| crystal | symmetry | theory | remark | result |
|---|---|---|---|---|
| hexagonal Pt4NiCrAlTa9 | No. 187 | ML-r²SCAN | - | predicted Eg 0.00 eV |
| triclinic PbSn4Zn4K2Cs7 | No. 2 | ML-r²SCAN | - | high-frequency dielectric constant 8.2 |
| SiGe–a-Ba0.7Zr0.3O1.3 interface | - | ML-r2SCAN with hybrid band edges | a learned potential made the glass; this method failed a lab check | conduction-band offset ΔEc (insulator relative to the semiconductor) 1.63 eV |
| Ti3Ta gate electrode on a-HfO2, with 7 O/nm² at the interface | - | ML-r²SCAN | a learned potential made the glass | unrelaxed work of separation 3.37 J m-2 |